Estimates from a network trained on simulations for materials that may not exist:

tetragonal Hf2Ge(211)/orthorhombic SrZrO3(010) by ML-r2SCAN+rVV10 (remark: this method failed a lab check) => separation work 1.89 J m-2
AgY5Ta4O18 (Pmc21), (211) surface by ML-r2SCAN => surface energy per unit area 1.28 J m-2